Machine-learning estimates for known or invented materials (not calculations):

With ML-r2SCAN meta-GGA, we obtain for PtBi2 on F-terminated diamond(110) an interfacial energy of -4.1 J/m2.
With ML-r2SCAN meta-GGA, we obtain for La2Sn5 in contact with 4H-SiC (0001) an interfacial energy of 1.5 J/m2.